monoclinic calcium selenite (P2_1/m) by ML-r2SCAN => distance to the next conduction band 0.2 eV
rhombohedral BaCuLaS3 (R-3) by ML-r2SCAN+rVV10 => distance to the next conduction band 0.6 eV
tetragonal CoNb2Sn2Ta (I-42d) by ML-r2SCAN => distance to the next conduction band 0.0 eV
tetragonal Cl2F5K3Mg2 (I4/mmm) by ML-r2SCAN => distance to the next conduction band 1.1 eV
rhombohedral Ac3Bi2F15 (R-3) by ML-r2SCAN => distance to the next conduction band 0.1 eV
monoclinic BrGe10H16NO4 (P2_1/m) by ML-r2SCAN+rVV10 => distance to the next conduction band 0.0 eV
monoclinic Li4NiO6Si (C2) by ML-r2SCAN+U => distance to the next conduction band 0.3 eV
tetragonal KNa2O6Y3 (P-42_1c) by ML-r2SCAN => distance to the next conduction band 0.4 eV
triclinic Br4Ca4Cl5I2Rb3 (P-1) by ML-r2SCAN+rVV10 => distance to the next conduction band 0.3 eV
tetragonal BaCu2GeS4 (I-42m) by ML-r2SCAN => distance to the next conduction band 1.3 eV
monoclinic Bi2CuInO6 (P2_1/c) by ML-r2SCAN+rVV10 => distance to the next conduction band 0.0 eV
triclinic C22H24Cl4O8 (P-1) by ML-r2SCAN+rVV10 => distance to the next conduction band 0.1 eV
RaS3 (Aea2) by ML-r2SCAN+rVV10 => distance to the next conduction band 0.3 eV
triclinic Cu4HfMnRb4Se8 (P-1) by ML-r2SCAN+rVV10 => distance to the next conduction band 0.3 eV
triclinic Br15Cl5Se2Te3 (P-1) by ML-r2SCAN+rVV10 => distance to the next conduction band 0.0 eV
monoclinic AlCsF6K2 (C2/m) by ML-r2SCAN => distance to the next conduction band 2.0 eV